Crystal; Space group; Functional; Remark; Result
Ca2LiIn; P21/m; ML-r2SCAN; -; free-carrier plasma frequency 1.59 eV
Be4SiP4; P-42m; ML-r2SCAN; -; bulk modulus 97 GPa
Si0.65Sc0.27Y0.08OxNy glass (N/(N+O) = 0.05); -; ML-r2SCAN; a learned potential made the glass; predicted Eg (with band tails) 3.91 eV
amorphous SiO2/HfO2 with a mixed-oxide dipole layer (75% Po, 25% Eu); -; ML-r2SCAN; "a learned potential made the glass; this method failed a lab check; the HfO2 is largely crystalline"; Vth shift -0.819 V